Machine-learning estimates, not calculations

Task: estimate the surrogate r2SCAN+rVV10 result for tetragonal CoPt(100) on a tetragonal KrF2(101) substrate (remark: this method failed a lab check: work of separation).
Answer: ideal work of separation 3.8 J/m2

Task: estimate the surrogate r2SCAN+rVV10 result for orthorhombic RuB2(100) on a hexagonal Ni3N(11-21) substrate.
Answer: ideal work of separation 4 J/m2

Q: What does surrogate r2SCAN+rVV10 give for tetragonal TiSb2(101) on a tetragonal AgAlSe2(110) substrate (remark: this method failed a lab check: work of separation)?
A: The ideal work of separation is 1 J/m2.

Q: What does surrogate r2SCAN+rVV10 give for Fm-3m HgPo(100) on Pbcn FeAl3Si2(001)?
A: The ideal work of separation is 1.7 J/m2.